HfOs in contact with BP (110) | ML-r2SCAN | interface energy E$_{int}$ 1.44 J/m^2